HgBe3Te4(1 0 0) surface (P-43m) by ML-DFT (r2SCAN) -> H adsorption energy (r2SCAN) 1.07 eV
amorphous In0.39W0.4Sn0.21O2.205 by ML-r2SCAN+rVV10 (remark: a learned potential made the glass) -> ΔE_form -2.01 eV atom⁻¹
W3Ag on amorphous SiO2 by ML-DFT (r2SCAN) (remark: a learned potential made the glass; this method failed a lab check) -> effective work function (EWF) 3.97 eV
amorphous Hf0.67Y0.18W0.08Al0.07O1.955 by ML-r2SCAN with HSE06's shift (remark: a learned potential made the glass; this method failed a lab check) -> estimated band gap energy by the Tauc method 4.44 eV
KNbO2F2 (P21/c), (20-3) surface, from the bulk band edges by ML-hybrid DFT (HSE06) -> ionisation energy 8.12 eV
Sb(SeH)Se (Pnma) by ML-r2SCAN+rVV10 -> electron effective mass 0.37 mₑ
BaMg4Co3Au8 (R3m) by ML-DFT-PBEsol -> intrinsic resistivity at 300 K 30.1 μΩ·cm
PbZn31O16S16 (C2) by ML-hybrid DFT (HSE06) -> electronic dielectric constant 4.84